C24H36N10Ni [P-1]; ML-r2SCAN + SOC; spin-splitting coefficient αVB 0.0000 eV Å
monoclinic Sr₄Mg₃Sb₂ [C2/m, No. 12]; ML-r²SCAN; reflectance dip wavelength 559 nm
Fe6TlTe3 [Cmcm]; ML-r²SCAN; saturation magnetic polarisation Js 1.024 T
CdPt3O4 [Pm-3n]; ML-r²SCAN; crystallographic density Dx 13.1 g/cc
orthorhombic AuZr₃Al₂ [Pmc2₁, No. 26]; ML-r²SCAN; smallest principal plasma frequency 1.68 eV
triclinic rubidium hexachloroantimonate(V) (RbSbCl₆) [P1̄, No. 2]; ML-HSE; estimated SOC-corrected band gap 3.13 eV
Ba3SrMo4O16 [P1]; ML-r²SCAN; band gap Eg neglecting spin-orbit coupling (r2SCAN) 4.37 eV
Ca3Si2O7 [I4/mmm]; ML-r²SCAN; index of refraction 1.86
rhombohedral B₃Co₇Ge₂ [R3̄m, No. 166]; ML-r²SCAN (remark: probably metallic, and in good metals electrons carry most of the heat); minimal lattice thermal conductivity (k_min) 1.60 W m-1 K-1
CeCo9Ge4 [I4/mcm]; ML-r²SCAN; colour parameter L* 78.8
SrScGe3 [I4mm]; ML-r²SCAN; vibrational free energy at 100 K 20.5 meV per atom
SnSbSe14 [P1]; ML-r2SCAN+rVV10; electronic density of states at the Fermi level N(EF) 0.189 per eV per atom
tetragonal Ni₃MoCr₄ [P4/mmm, No. 123]; ML-r²SCAN; d ln M/d ln V 2.41
EuAg3 [Pmmn]; ML-r²SCAN; unscreened free-carrier plasma energy ħω_p 4.18 eV
orthorhombic Zr₆MnSn₂ [Pmmn, No. 59]; ML-r²SCAN; energy gain of the FM state over the most stable alternative spin configuration -11 meV per magnetic atom
orthorhombic Ca₄Ag₃Zn [Pmm2, No. 25]; ML-r²SCAN; ρ × λ (best axis) 12.4 ×10⁻¹⁶ Ω m²